Machine-learned estimates follow: all values approximate what the named method would give, and none is a calculation or measurement. Some random noise has been added.

With exchange and correlation described by ML-predicted r2SCAN meta-GGA, the best-site segregation energy (interface minus semiconductor interior) for the VN/Si (110) interface with an interstitial Cr atom (remark: an idealized interface) is about -1.14 eV.
As for a single Ag interstitial placed at the HfGe-on-Ge (110) interface (remark: an idealized interface), the best-site segregation energy with ML-predicted r2SCAN meta-GGA comes out at -1.54 eV.
The value we adopt for the ML-predicted r2SCAN meta-GGA bulk-to-interface transfer energy (dopant energy at the best interface site minus that in the semiconductor) of one Sn atom in place of a host Si atom at the Si (110) face beneath a layer of PdSi (remark: an idealized interface) is about -0.8 eV.
With exchange and correlation described by ML-predicted r2SCAN meta-GGA, the segregation energy per atom (most stable interface position minus a position inside the semiconductor) for the In_Si substitutional defect at the Si (100) face beneath a layer of PtGe (remark: an idealized interface) is -1.32 eV.
With the ML-predicted r2SCAN meta-GGA functional, the segregation energy (energy change on moving the dopant from inside the semiconductor to its most stable interface site) for Nb at an interstitial site at the interface that SiGe (100) forms with CaGe (CrB type) (remark: an idealized interface) works out to about -0.6 eV.
The energy of segregation (dopant at the optimal interface site minus dopant in the semiconductor) obtained with ML-predicted r2SCAN meta-GGA for Be substituting for Ge at the boundary between Ge (100) and a film of Y₅Si₃ (remark: an idealized interface) is about -1.12 eV.
